Estimates from a network trained on simulations

Within ML-r²SCAN, the a-SiO₂/a-HfO₂ interface with C–Ag oxide interlayer (cation ratio 75:25) (remark: a learned potential made the glass; this method failed a lab check; the HfO2 is largely crystalline) is found to have a threshold shift of -0.987 V.
the a-SiO₂/a-HfO₂ interface with Sr–Zr oxide interlayer (cation ratio 50:50) was studied in ML-r²SCAN (remark: a learned potential made the glass; this method failed a lab check; the HfO2 is largely crystalline), where its threshold shift equals -0.695 V.
Within ML-r²SCAN, amorphous SiO2/HfO2 with an oxide layer of 75% Cs and 25% Ta (remark: a learned potential made the glass; this method failed a lab check; the HfO2 is largely crystalline) is found to have a threshold shift of -1.679 V.
the a-SiO₂/a-HfO₂ interface with In–P oxide interlayer (cation ratio 75:25) was studied in ML-r²SCAN (remark: a learned potential made the glass; this method failed a lab check; the HfO2 is largely crystalline), where its threshold shift equals -0.190 V.
amorphous SiO2/HfO2 with an oxide layer of 50% Ac and 50% Y, at 10.9×10¹⁴ cations/cm² was studied in ML-r²SCAN (remark: a learned potential made the glass; this method failed a lab check; the HfO2 is largely crystalline), where its threshold shift equals -0.518 V.
Within ML-r²SCAN, (Ag,Zr)Ox-inserted amorphous SiO₂/HfO₂ at a cation dose of 3.6×10¹⁴ cm⁻² (50% Ag, 50% Zr) (remark: a learned potential made the glass; this method failed a lab check; the HfO2 is largely crystalline) is found to have a threshold shift of -0.677 V.
the a-SiO₂/a-HfO₂ interface with Li–Eu oxide interlayer (cation ratio 75:25) was studied in ML-r²SCAN (remark: a learned potential made the glass; this method failed a lab check; the HfO2 is largely crystalline), where its threshold shift equals -0.770 V.
(Ga,Lu)Ox-inserted amorphous SiO₂/HfO₂ at a cation dose of 10.9×10¹⁴ cm⁻² (50% Ga, 50% Lu) was studied in ML-r²SCAN (remark: a learned potential made the glass; this method failed a lab check; the HfO2 is largely crystalline), where its threshold shift equals -0.078 V.
Within ML-r²SCAN, the a-SiO₂/a-HfO₂ interface with Lu–Al oxide interlayer (cation ratio 75:25) (remark: a learned potential made the glass; this method failed a lab check; the HfO2 is largely crystalline) is found to have a threshold shift of -0.175 V.
Within ML-r²SCAN, the a-SiO₂/a-HfO₂ interface with Nd–W oxide interlayer (cation ratio 75:25) (remark: a learned potential made the glass; this method failed a lab check; the HfO2 is largely crystalline) is found to have a threshold shift of -0.427 V.
Within ML-r²SCAN, the a-SiO₂/a-HfO₂ interface with Ba–Al oxide interlayer (cation ratio 75:25) (remark: a learned potential made the glass; this method failed a lab check; the HfO2 is largely crystalline) is found to have a threshold shift of -1.076 V.
amorphous SiO2/HfO2 with an oxide layer of 50% Ga and 50% Nb was studied in ML-r²SCAN (remark: a learned potential made the glass; this method failed a lab check; the HfO2 is largely crystalline), where its threshold shift equals 0.001 V.
amorphous SiO2/HfO2 with an oxide layer of 75% U and 25% Sn was studied in ML-r²SCAN (remark: a learned potential made the glass; this method failed a lab check; the HfO2 is largely crystalline), where its threshold shift equals -0.193 V.
the a-SiO₂/a-HfO₂ interface with B–Ti oxide interlayer (cation ratio 75:25) was studied in ML-r²SCAN (remark: a learned potential made the glass; this method failed a lab check; the HfO2 is largely crystalline), where its threshold shift equals -0.097 V.
Within ML-r²SCAN, the a-SiO₂/a-HfO₂ interface with Mo–Po oxide interlayer (cation ratio 75:25) (remark: a learned potential made the glass; this method failed a lab check; the HfO2 is largely crystalline) is found to have a threshold shift of -0.629 V.
the a-SiO₂/a-HfO₂ interface with Ho–Ge oxide interlayer (cation ratio 75:25) was studied in ML-r²SCAN (remark: a learned potential made the glass; this method failed a lab check; the HfO2 is largely crystalline), where its threshold shift equals -0.285 V.